Rough figures, taken from calculations and perturbed at random

We ran approximate HSE06 hybrid DFT on C on O's site next to P on Si's site in alpha-quartz SiO2 in P3221 and found that its (+/0) thermodynamic transition level below the conduction band edge is 4.89 eV.